According to ML-r2SCAN+SOC, magnesium metatitanate (MgTiO3) (space group P2_1/m) has a valence-band spin-splitting coefficient α of 0.0000 eV Å. At the ML-r2SCAN+SOC level, Sr3OSe2 (space group P-3m1) shows a valence-band spin-splitting coefficient α of 0.0000 eV Å. At the ML-r2SCAN+SOC level, Li3Ba2PaO6 (space group P2_12_12_1) shows a valence-band spin-splitting coefficient α of 0.1334 eV Å. At the ML-r2SCAN+SOC level, Cs2LiBiCl6 (space group I-4) shows a valence-band spin-splitting coefficient α of 0.0702 eV Å. According to ML-r2SCAN+SOC, Lu2BiAs2PO12 (space group Cmcm) has a valence-band spin-splitting coefficient α of 0.0000 eV Å. According to ML-r2SCAN+SOC, K3Zn3Sb4H3F32 (space group P-1) has a valence-band spin-splitting coefficient α of 0.0000 eV Å. According to ML-r2SCAN+SOC, CsLa2NaSeS3 (space group Cmcm) has a valence-band spin-splitting coefficient α of 0.0000 eV Å. According to ML-r2SCAN+SOC, MgB2O3F2 (space group P2_1) has a valence-band spin-splitting coefficient α of 0.0644 eV Å. At the ML-r2SCAN+SOC level, Cs2Ga3Cu3Se11Br13 (space group Pc) shows a valence-band spin-splitting coefficient α of 0.1063 eV Å. According to ML-r2SCAN+SOC, C12H11N5O6Se (space group P-1) has a valence-band spin-splitting coefficient α of 0.0000 eV Å. According to ML-r2SCAN+SOC, Ra3Y2O5Cl2 (space group I4/mmm) has a valence-band spin-splitting coefficient α of 0.0000 eV Å. According to ML-r2SCAN+SOC, Cs3Ag3As2 (space group R-3m) has a valence-band spin-splitting coefficient α of 0.0000 eV Å.